Estimated by a model fitted to DFT

- Cmcm SrSn(111) on C2/m Ni3Sn4(100): ML-estimated r²SCAN+rVV10 ideal work of separation 1.95 J/m2
- tetragonal Sr2Nb5O9 (001)/cubic ZrIr3 (111) junction: ML-estimated r²SCAN+rVV10 ideal work of separation 2.18 J/m2
- trirutile MgSb2O6 (001)/cubic OsSi (110) junction: ML-estimated r²SCAN+rVV10 ideal work of separation 3.78 J/m2
- cubic LaSe (100)/bcc Cs (100) junction: ML-estimated r²SCAN+rVV10 ideal work of separation 0.26 J/m2
- P4/nmm LaCuOS(001) on Pnma BaH2(100): ML-estimated r²SCAN+rVV10 ideal work of separation 1.58 J/m2
- P213 RhSi(110) on P4mm PbTiO3(100): ML-estimated r²SCAN+rVV10 (remark: this method failed a lab check: work of separation) ideal work of separation 1.27 J/m2
- F-43m ZnS(110) on Fm-3m Mg2Sn(111): ML-estimated r²SCAN+rVV10 ideal work of separation 0.51 J/m2
- AgMg(110) on Sn-ended SrSnO3(010) (orthorhombic perovskite structure): ML-estimated r²SCAN+rVV10 (remark: this method failed a lab check: a work of adhesion's change between two substrates) ideal work of separation 2.11 J/m2
- Fm-3m Al(111) on I4/mmm Y2BiO2(001): ML-estimated r²SCAN+rVV10 ideal work of separation 2.13 J/m2
- hexagonal WC (10-10)/cubic TiIr3 (110) junction: ML-estimated r²SCAN+rVV10 ideal work of separation 5.21 J/m2
- orthorhombic Sb2Se3 (100)/cubic RbBr (110) junction: ML-estimated r²SCAN+rVV10 ideal work of separation 0.17 J/m2
- tetragonal Hf2Si (101)/hexagonal Cd (0001) junction: ML-estimated r²SCAN+rVV10 ideal work of separation 2.11 J/m2
- tetragonal MgF2 (100)/rhombohedral LiTaO3 (11-20) junction: ML-estimated r²SCAN+rVV10 ideal work of separation 2.08 J/m2
- cubic Ge (111)/trigonal SnSe2 (0001) junction: ML-estimated r²SCAN+rVV10 ideal work of separation 0.87 J/m2
- γ′-Cu3Al (001)/tetragonal MgSiAs2 (110) junction: ML-estimated r²SCAN+rVV10 (remark: this method failed a lab check: work of separation) ideal work of separation 1.62 J/m2
- tetragonal ZnSiAs2 (101)/cubic AlAs (110) junction: ML-estimated r²SCAN+rVV10 ideal work of separation 0.9 J/m2